Y2In3Ga3Te12 [P63/mmc] by ML-r²SCAN -> optical dielectric constant calculated with r2SCAN 9.0
Ba₈ZnNi₇F₃₂ [P1] by ML-HSE -> electronic part of the relative permittivity (εel) 2.39
Y₂HoAg₃S₆ [C222₁] by ML-r²SCAN -> electronic part of the relative permittivity (εel) 6.95
CsCuVO₄ [Imma] by ML-HSE -> electronic part of the relative permittivity (εel) 3.50
BeAs₂ [C2/c] by ML-r2SCAN and r2SCAN+rVV10 -> electronic part of the relative permittivity (εel) 11.6
La2Al3BiO9 [Pmc21] by ML-HSE -> electronic part of the relative permittivity (εel) 4.46
Cs₅SbO [Immm] by ML-HSE -> electronic part of the relative permittivity (εel) 5.40
LiGe₂F₁₂ [R3̄m] by ML-r2SCAN+rVV10 and HSE06 -> electronic part of the relative permittivity (εel) 2.20
C₈H₁₄O₂N₂ [R3̄] by ML-r²SCAN -> electronic part of the relative permittivity (εel) 2.38
RbGe₃As₃ [Pnma] by ML-r2SCANh -> electronic part of the relative permittivity (εel) 9.1
Zn₃Mo₃C₂N₂O₁₃ [P1̄] by ML-r2SCANh -> electronic part of the relative permittivity (εel) 3.51
KNaSiAg₂S₄ [C2/m] by ML-HSE -> electronic part of the relative permittivity (εel) 4.52